Estimates, from a fitted model

Columns: ML-estimated forbidden gap [eV]; ML-estimated incompressibility [GPa]; ML-estimated static dielectric constant; ML-estimated thermal conductivity [W/m·K]; ML-estimated polycrystalline shear modulus [GPa]
Rb₃SbTe₄ = 1.2, 12.1, 9.1, 0.64, 4.97
Sc₀.₀₃Bi₀.₉₇Al₂S₄ = 2.1, 26.6, 15.8, 1.53, 20.3
BaHgSe₄Si = 2.7, 31.1, 12.3, 0.53, 15.8
Ba₂MoO₆Sr = 2.8, 106, 25.8, 1.55, 40.4
Mg2Ge0.1Si0.9 = 0.8, 55, 20.8, 4.71, 47.6
As2TeS2 = 1.6, 19.6, 30.4, 1.23, 13.7
AgAlSe₄Sn (I4̄, tetragonal) = 1.8, 32.9, 10.0, 0.71, 17.1
Ba₃CaCoO₆ = 1.5, 95, 15.0, 1.41, 45.4